{"compound": "Ni alloyed with Tc (T = 450 K)", "method": "ML-DFT (r2SCAN)", "free energy of segregation to grain boundaries [eV]": -0.23}
{"compound": "Ga₁₉Sb₁₅P₄", "space_group": "R3, no. 146", "system": "Sb antisite on the P site, under the most favorable growth conditions for the defect", "method": "ML-r2SCAN with HSE06 band edges", "remark": "further charges may be stable", "formation energy with Fermi level in mid gap [eV]": -0.07}
{"compound": "interface between Ni(001) and BeAl₂O₄(101) (olivine structure)", "method": "ML-r2SCAN+rVV10 with HSE06 band edges", "electron barrier [eV]": 4.55}
{"compound": "BaSm₂Se₄", "space_group": "Pnma, no. 62", "method": "ML-r2SCAN+rVV10", "mean electron mass [electron masses]": 0.49}
{"compound": "Mn(HSO₄)₂", "space_group": "P2₁/c, no. 14", "method": "ML-r2SCAN+U and HSE06", "static permittivity": 5.53}
{"compound": "MoPd₂ (011) surface", "space_group": "Immm, no. 71", "method": "ML-DFT (r2SCAN)", "work function [eV]": 4.90}
{"compound": "CsCaYH₆", "space_group": "P6̄, no. 174", "method": "ML-DFT (r2SCAN)", "hole mass [m_e]": 2.01}
{"compound": "Ca₂Ta₂O₇ (110) surface", "space_group": "C2/m, no. 12", "system": "from the bulk band edges", "method": "ML-DFT (r2SCAN)", "ionization potential [eV]": 7.53}